Machine-learning estimates, not calculations

Task: estimate the ML-r2SCAN+rVV10 result for Bi(0001) on WSi2(101) (remark: this method has passed no lab check, and failed one on pairs that react).
Answer: work of separation 1 J/m²

Q: What does ML-r2SCAN+rVV10 give for a cubic Li2Se(110)/tetragonal SrO2(001) stack?
A: The work of separation is 0.4 J/m².

Task: estimate the ML-r2SCAN+rVV10 result for a cubic KTaO3(110)/orthorhombic Sr3GeO(100) stack.
Answer: work of separation 1.2 J/m²

Q: What does ML-r2SCAN+rVV10 give for a hexagonal Co(0001)/orthorhombic In4Se3(010) stack (remark: this method failed a lab check: work of separation)?
A: The work of separation is 0.9 J/m².